Machine-learning estimates, not calculations

Q: What does ML-estimated HSE06 give for interstitial cobalt complexed with interstitial iron in baddeleyite-type HfO₂?
A: The binding energy (positive if they attract) (Co_i(-1) + Fe_i(0) → Co_i–Fe_i(-1)) is 0.61 eV.

Q: What does ML-estimated HSE06 give for Au on C's site next to Sc on Si's site in 4H-SiC (P63mc)?
A: The binding energy (positive if they attract) (Fermi level at the valence band's top) is 1.61 eV.

Task: estimate the ML-predicted HSE06 result for sodium on the magnesium site complexed with interstitial chlorine in B1 MgO.
Answer: binding energy (positive if they attract) (between neutral defects) 3.7 eV

Task: estimate the ML-estimated HSE06 result for indium on the silicon site complexed with magnesium on the silicon site in beta-Si₃N₄.
Answer: binding energy (positive if they attract) (In_Si(0) + Mg_Si(0) → In_Si–Mg_Si(0)) 0.72 eV

Task: estimate the ML-HSE06 result for interstitial chlorine complexed with interstitial chromium in diamond cubic Si.
Answer: binding energy (positive if they attract) (Cl_i(+1) + Cr_i(+1) → Cl_i–Cr_i(+2)) 0.14 eV

Q: What does ML-HSE06 give for Cu on Zr's site next to La on Zr's site in monoclinic ZrO2 (P21/c)?
A: The binding energy (positive if they attract) (Cu_Zr(-2) + La_Zr(-1) → Cu_Zr–La_Zr(-3)) is 0.22 eV.

Q: What does ML-predicted HSE06 give for B on Al's site next to B on Al's site in α-Al2O3 (R-3c)?
A: The binding energy (positive if they attract) (B_Al(-2) + B_Al(-2) → B_Al–B_Al(-4)) is 0.84 eV.

Q: What does surrogate HSE06 give for arsenic on the nitrogen site complexed with a nitrogen antisite on the aluminum site in w-AlN?
A: The binding energy (positive if they attract) (Fermi level at the conduction band's bottom) is 2.5 eV.

Q: What does ML-estimated HSE06 give for titanium on the indium site complexed with a zinc vacancy defect in monoclinic InGaZnO₄ (P2/m) (atomically ordered alloy)?
A: The binding energy (positive if they attract) (Fermi level at the conduction band's bottom) is 0.84 eV.